Estimates for ideal, clean interfaces

{"formula": "YAg(110)/GaGeTe(0001)", "xc": "surrogate r2SCAN+rVV10", "remark": "this method failed a lab check: work of separation", "work of separation [J/m²]": 0.91}
{"formula": "TiRe(111)/LiGa(100)", "xc": "surrogate r2SCAN+rVV10", "work of separation [J/m²]": 3.49}
{"formula": "Li(110) on a Mo2N(001) substrate", "xc": "surrogate r2SCAN+rVV10", "remark": "this method has passed no lab check, and failed one on pairs that react", "work of separation [J/m²]": 2.29}
{"formula": "YbHg(100)/LiBr(100)", "xc": "surrogate r2SCAN+rVV10", "remark": "this method failed a lab check: work of separation", "work of separation [J/m²]": 0.52}
{"formula": "GeSe(100)/CaI2(0001)", "xc": "surrogate r2SCAN+rVV10", "work of separation [J/m²]": 0.21}
{"formula": "ThRh3(110)/ScPt(110)", "xc": "surrogate r2SCAN+rVV10", "work of separation [J/m²]": 3.92}
{"formula": "TaNi2(001)/HfSiO4(110)", "xc": "surrogate r2SCAN+rVV10", "remark": "this method failed a lab check: work of separation", "work of separation [J/m²]": 1.22}
{"formula": "LaTe(100)/Nb4AlC3(0001)", "xc": "surrogate r2SCAN+rVV10", "work of separation [J/m²]": 1.86}